ML estimates for materials that may not exist

compound, symmetry, system, functional, remark, result
BaHo3(OH)10F·H2O, P1, -, ML-r2SCAN, 4f levels left out, estimated band gap 4.97 eV
Cu3NbS4Sn2Te2, P1, -, ML-r2SCAN, -, mean lattice thermal conductivity with one isotope of each element at 300 K by the Boltzmann equation in r2SCAN 1.10 W/(m K)
Y2Se3, Fddd, P on Se's site, ML-DD-RSH-CAM, further charges may be stable, transition level above valence band (0/-1) 1.10 eV
Ba2LaBiGa2O8, P21, (100) surface, ML-r2SCAN, -, ionization energy 5.33 eV
KNb3O8, Cmcm, nitrogen atom occupying an oxygen lattice site, ML-HSE06, further charges may be stable, transition level above valence band (+1/0) 0.99 eV
Ag6HfO8S, I4_1/amd, "neutral vacant hafnium site, Hf-rich conditions", ML-r2SCAN, -, defect formation energy 13.24 eV
cubic KCl(100)/orthorhombic CaZrO3(010) heterojunction, -, -, ML-r²SCAN+rVV10 with HSE06 band edges, -, valence offset (film less substrate) -0.90 eV
YPtGa, P-62m, -, ML-r2SCAN, without LO-TO splitting, top optical phonon 199 cm-1
LiZr3Cd2Au3, Cm, -, ML-r2SCAN, -, energy of formation -0.47 eV/atom
a-Si0.83Zr0.17O1.33N0.44, -, -, ML-r2SCAN, a learned potential made the glass, static dielectric constant 6.80
Mg2Rh3Sb, P-3m1, "interchange of one Mg atom and one Sb atom, charge: 0", ML-r2SCAN, -, energy to exchange two nearby atoms 0.78 eV
La3Ir7Ge2, R-3m, "Ir and La on each other's sites, charge: 0", ML-r2SCAN, -, energy to exchange two nearby atoms 4.05 eV
Pt(111)/diamond-structured C(001) stack, -, -, ML-r²SCAN+rVV10 with HSE06 band edges, -, electron barrier 4.47 eV
AgIn5, P6/mmm, -, ML-r2SCAN, without LO-TO splitting, top optical phonon 148 cm-1
B2Co3Mn3O10, P1, -, ML-HSE06, -, estimated band gap 1.81 eV
Hf(0001)/ML MoS2 contact, -, -, ML-r²SCAN+rVV10 with HSE06 band edges, this method failed a lab check, electron barrier 0.88 eV